Sc4CSe (C2/c), neutral Se vacancy, Se-rich conditions | ML-DFT (r2SCAN) | formation enthalpy: 4.46 eV
V2RuPt2 (C2/m) | ML-DFT (r2SCAN) | ħω_p: 3.09 eV